{"compound": "cubic CsBr(100) on top of orthorhombic CaSO₄(100)", "method": "ML-r2SCAN+rVV10 with HSE06 band edges", "conduction-band edge of the film above that of the substrate [eV]": -1.01}
{"compound": "trigonal Pr₂O₃(0001) on top of cubic Rb₂TeCl₆(111)", "method": "ML-r2SCAN+rVV10 with HSE06 band edges", "remark": "4f levels left out", "conduction-band edge of the film above that of the substrate [eV]": 2.76}
{"compound": "cubic Mg₂Si(110) on top of cubic C(111), fit 2", "method": "ML-r2SCAN+rVV10 with HSE06 band edges", "conduction-band edge of the film above that of the substrate [eV]": -3.88}
{"compound": "Cmc21 Ag2GeS3(100) on P63/mmc MoS2(0001)", "method": "ML-r2SCAN+rVV10 with HSE06 band edges", "conduction-band edge of the film above that of the substrate [eV]": -0.12}
{"compound": "tetragonal Sm₂O₂Te(101) on top of tetragonal CdAs₂(110)", "method": "ML-r2SCAN+rVV10 with HSE06 band edges", "remark": "4f levels left out", "conduction-band edge of the film above that of the substrate [eV]": 0.94}
{"compound": "cubic GaAs(111)B on top of monoclinic ScNbO₄(110), fit 2", "method": "ML-r2SCAN+rVV10 with HSE06 band edges", "conduction-band edge of the film above that of the substrate [eV]": 0.10}
{"compound": "orthorhombic Sc₂Te₃(001) on top of tetragonal MgGeAs₂(110), fit 2", "method": "ML-r2SCAN+rVV10 with HSE06 band edges", "conduction-band edge of the film above that of the substrate [eV]": -0.65}
{"compound": "cubic CoCr₂O₄(110) on top of rhombohedral RbHoSe₂(101̄4)", "method": "ML-r2SCAN+rVV10 with HSE06 band edges", "remark": "4f levels left out", "conduction-band edge of the film above that of the substrate [eV]": 0.19}
{"compound": "tetragonal SrWO₄(001) on top of trigonal Rb₂PtC₂(101̄0)", "method": "ML-r2SCAN+rVV10 with HSE06 band edges", "conduction-band edge of the film above that of the substrate [eV]": -0.76}
{"compound": "tetragonal Ga₂AsP(001) [zincblende (100)] on top of tetragonal MgTa₂O₆(100)", "method": "ML-r2SCAN+rVV10 with HSE06 band edges", "conduction-band edge of the film above that of the substrate [eV]": 1.06}
{"compound": "Pnma SrCaSn(100) on R-3m RbSmO2(10-14)", "method": "ML-r2SCAN+rVV10 with HSE06 band edges", "remark": "4f levels left out", "conduction-band edge of the film above that of the substrate [eV]": -0.44}
{"compound": "cubic Ge(111) on top of cubic SrS(100)", "method": "ML-r2SCAN+rVV10 with HSE06 band edges", "conduction-band edge of the film above that of the substrate [eV]": -0.41}
{"compound": "R3c LiNbO3(11-20) on P42/nmc ZrO2(001)", "method": "ML-r2SCAN+rVV10 with HSE06 band edges", "conduction-band edge of the film above that of the substrate [eV]": -0.76}
{"compound": "orthorhombic PbBi₂S₄(001) on top of tetragonal AlInP₂(112) [zincblende (110)]", "method": "ML-r2SCAN+rVV10 with HSE06 band edges", "conduction-band edge of the film above that of the substrate [eV]": -1.40}
{"compound": "tetragonal Ag₂ZnSnS₄(110) on top of tetragonal BaTiO₃(100), fit 2", "method": "ML-r2SCAN+rVV10 with HSE06 band edges", "conduction-band edge of the film above that of the substrate [eV]": -0.18}
{"compound": "cubic LiCl(100) on top of monoclinic Cu₂SnS₃(010)", "method": "ML-r2SCAN+rVV10 with HSE06 band edges", "conduction-band edge of the film above that of the substrate [eV]": 4.51}
{"compound": "hexagonal GaS(0001) on top of cubic Y₃Al₅O₁₂(110)", "method": "ML-r2SCAN+rVV10 with HSE06 band edges", "conduction-band edge of the film above that of the substrate [eV]": -3.39}
{"compound": "tetragonal Cu₂ZnSnSe₄(100) on top of tetragonal BaTiO₃(110)", "method": "ML-r2SCAN+rVV10 with HSE06 band edges", "conduction-band edge of the film above that of the substrate [eV]": -0.18}
{"compound": "tetragonal Ba₂ZnN₂(110) on top of trigonal Pr₂O₂S(011̄1)", "method": "ML-r2SCAN+rVV10 with HSE06 band edges", "remark": "4f levels left out", "conduction-band edge of the film above that of the substrate [eV]": -1.52}
{"compound": "Fd-3m Si(100) on I-42d AgAlTe2(110)", "method": "ML-r2SCAN+rVV10 with HSE06 band edges", "conduction-band edge of the film above that of the substrate [eV]": -0.39}
{"compound": "Fm-3m CaO(100) on Fd-3m Ca2Ta2O7(100)", "method": "ML-r2SCAN+rVV10 with HSE06 band edges", "conduction-band edge of the film above that of the substrate [eV]": 1.00}
{"compound": "Fm-3m RbI(100) on P42/ncm AuI(001)", "method": "ML-r2SCAN+rVV10 with HSE06 band edges", "conduction-band edge of the film above that of the substrate [eV]": 1.54}
{"compound": "orthorhombic BiGaO₃(010) on top of cubic ZnTe(110)", "method": "ML-r2SCAN+rVV10 with HSE06 band edges", "conduction-band edge of the film above that of the substrate [eV]": -0.46}
{"compound": "cubic RbBr(110) on top of cubic HgF₂(100)", "method": "ML-r2SCAN+rVV10 with HSE06 band edges", "conduction-band edge of the film above that of the substrate [eV]": 3.70}
{"compound": "rhombohedral B(011̄2) on top of monoclinic Sr₂B₂O₅(001)", "method": "ML-r2SCAN+rVV10 with HSE06 band edges", "conduction-band edge of the film above that of the substrate [eV]": 0.11}
{"compound": "monoclinic Te₂O₅(100) on top of orthorhombic GdScO₃(100)", "method": "ML-r2SCAN+rVV10 with HSE06 band edges", "remark": "4f levels left out", "conduction-band edge of the film above that of the substrate [eV]": -3.23}
{"compound": "trigonal SnSe₂(0001) on top of orthorhombic InGaN₂(010) [wurtzite (10-10)]", "method": "ML-r2SCAN+rVV10 with HSE06 band edges", "conduction-band edge of the film above that of the substrate [eV]": -0.58}
{"compound": "R-3m RbSmO2(10-14) on Pnnm InS(010), fit 4", "method": "ML-r2SCAN+rVV10 with HSE06 band edges", "remark": "4f levels left out", "conduction-band edge of the film above that of the substrate [eV]": 2.33}
{"compound": "I-42d ZnSnAs2(110) on P4/nmm LaOF(100)", "method": "ML-r2SCAN+rVV10 with HSE06 band edges", "conduction-band edge of the film above that of the substrate [eV]": -2.54}
{"compound": "tetragonal CdZnTe₂(001) [zincblende (100)] on top of rhombohedral Ba₃As₂O₈(011̄5)", "method": "ML-r2SCAN+rVV10 with HSE06 band edges", "conduction-band edge of the film above that of the substrate [eV]": -1.25}
{"compound": "Fddd RuAl2(111) on Pca21 HfO2(110)", "method": "ML-r2SCAN+rVV10 with HSE06 band edges", "conduction-band edge of the film above that of the substrate [eV]": -0.86}
{"compound": "hexagonal CdS(101̄0) on top of cubic NaF(100)", "method": "ML-r2SCAN+rVV10 with HSE06 band edges", "conduction-band edge of the film above that of the substrate [eV]": -3.42}